the K3Tb(PO4)2 (100) surface in P21/m, no. 11 was studied in ML-r²SCAN (remark: 4f levels left out), where its ionization energy equals 4.5 eV.

the Na2ZnSn5 (010) surface in Cc, no. 9 was studied in ML-r²SCAN, where its ionization energy equals 3.9 eV.